Every entry in this file is a machine-learned estimate of what the listed functional would return, not a calculated or measured result. Some random noise has been added.

The relaxed work of separation (cost per unit area of detaching the film, with the impurity on the more favourable face) that estimated r2SCAN+rVV10 assigns to Pd(001) deposited over 4.4 atoms of F per square nanometre on fluorite-type PbF2(111) (remark: this method failed a lab check: a work of adhesion's change between two substrates) is 1.1 J/m².
For the interface between Pb(111) and X1 oxyorthosilicate-type La2SiO5(100) containing a sheet density of 1.3e15 F atoms per cm² (remark: this method failed a lab check: a work of adhesion's change between two substrates), the estimated r2SCAN+rVV10 relaxed interfacial work of separation is 1.4 J/m².
Our estimated r2SCAN estimate of the interfacial work of separation for the Sn(100)/Pd2Si(11-21) (Fe2P structure) boundary decorated with 1.2e15 C atoms per square centimetre (remark: not checked against measurements) is about 0.7 J/m2.
Using estimated r2SCAN, we find that the separation energy per unit area (after relaxation, impurity kept on the side that minimizes the energy) for the Mo(110)/TaN-ended Ta2N(10-11) (ε-Fe2N structure) boundary decorated with 1/3 ML of N (remark: not checked against measurements) is about 2.7 J/m².
Within estimated r2SCAN+rVV10, the relaxed separation work for the interface between In(101) and V-ended aluminium diboride-type VB2(0001) containing 13.0 atoms of Ti per square nanometre (remark: this method has passed no lab check, and failed one on pairs that react) comes to 2.8 J/m2.
Q: What is the estimated r2SCAN work of separation for the Pt(001)/berlinite-type GaPO4(01-12) boundary decorated with 13.4 H atoms per square nanometre (remark: not checked against measurements)? A: 0.2 J/m2.
Next is the Sb(0001)-on-fluorite-type CoSi2(110) interface carrying S at a coverage of 2.14 ML (remark: this method has passed no lab check, and failed one on pairs that react), where estimated r2SCAN+rVV10 puts the interfacial work of separation (both surfaces relaxed, impurity retained by the one that binds it more strongly) at 0.52 J/m².
The predicted relaxed work of separation (cost per unit area of detaching the film, with the impurity on the more favourable face) for the Cu(111)/MoSi-ended A15-type Mo3Si(001) interface with O at a dose of 5.3e14 cm^-2 (remark: not checked against measurements), using estimated r2SCAN, is 1.6 J/m².
For Cd(0001) on YTaO4(-111) (M′-fergusonite structure) with B at an areal density of 6.5 nm^-2 trapped beneath the film (remark: not checked against measurements), estimated r2SCAN gives the interfacial work of separation as 0.35 J/m².
The interfacial work of separation obtained with estimated r2SCAN for Ag(001)/ζ-Fe2N-type Mo2C(111) with a sheet density of 4.1e14 B atoms per cm² between film and substrate (remark: not checked against measurements) is about 2.12 J/m².
In estimated r2SCAN, the interfacial work of separation associated with the Nb(110)/Zr-ended orthorhombic perovskite-type CaZrO3(010) interface after the addition of 10.1 atoms/nm² of S (remark: not checked against measurements) is 0.5 J/m².
Our estimated r2SCAN+rVV10 estimate of the relaxed work of separation (cost per unit area of detaching the film, with the impurity on the more favourable face) for a film of TiN(001) on RuSi(110) (caesium chloride structure) with Mg at an areal density of 12.1 nm^-2 at the interface (remark: this method has passed no lab check, and failed one on pairs that react) is about 1.85 J/m².
The estimated r2SCAN+rVV10 work of separation (relaxed separated slabs minus the joined interface, per unit area, with the impurity on its preferred side) for the Li(110)/wurtzite-type AlN(11-20) boundary decorated with F at 1.08 monolayer coverage (remark: this method failed its lab check) is about 2.3 J/m².
For W(110) on B-ended CuAl2-type Mo2B(001) with an amount of Mn equivalent to 0.89 ML between them (remark: not checked against measurements), the interfacial work of separation (both surfaces relaxed, impurity retained by the one that binds it more strongly) at the estimated r2SCAN level of theory is 5.6 J/m².
